AgSbO3–LaAl0.5Sc0.5O3 heterointerface, strained to KTaO3 (001) by an ML model of a dielectric-dependent hybrid + spin-orbit coupling (remark: this method failed a lab check) -> CBM of LaAl0.5Sc0.5O3 relative to AgSbO3 3.9 eV
ScAu3Zn9(001) surface (C2/m) by ML-RPBE -> RPBE adsorption energy of OH -0.2 eV
In2LiGa (P4/mmm) by ML-r2SCAN -> plasma frequency 8.9 eV
Hf7Nb8IrC16(132) surface (P-1) by ML-r2SCAN -> specific surface energy 1.6 J/m²
NaBr (100)/Zn2SnO4 (010) [spinel (110)] heterostructure by ML-r2SCAN+rVV10 with HSE06 band edges -> VBM of NaBr relative to Zn2SnO4 -0.4 eV
Ca0.5Pb0.5Zr0.5Hf0.5O3/SrHfO3 on Ca0.5Pb0.5Hf0.25Sn0.75O3(001) by an ML model of a dielectric-dependent hybrid + spin-orbit coupling (remark: this method failed a lab check) -> CBM of SrHfO3 relative to Ca0.5Pb0.5Zr0.5Hf0.5O3 0.4 eV
AgHgSn (P6_3mc), Ag interstitial migration, path: the easiest by ML-r2SCAN on a learned potential's paths -> migration barrier 0.1 eV
Ca7YCo2O12 (R3) by ML-r2SCAN+U and HSE06 -> εs 15